Surrogate-model predictions

a film of NbAs(001) on Co2MnSi(110) was studied in estimated r²SCAN+rVV10, where its ideal work of separation equals 4.3 J/m2.